Rough figures, taken from calculations and perturbed at random

formula  case  method  remark  result
4H-silicon carbide  phosphorus-phosphorus pair (P_Si–P_Si)  approximate HSE06  -  binding energy (positive if they attract) (P_Si(+1) + P_Si(+1) + e⁻ → P_Si–P_Si(+1)) 0.13 eV
baddeleyite-type hafnium oxide  scandium-tantalum pair (Sc_Hf–Ta_Hf)  approximate HSE06  the host may rearrange around Sc_Hf(+1)  binding energy (positive if they attract) (Fermi level at the host's own trapped hole's level) 0.19 eV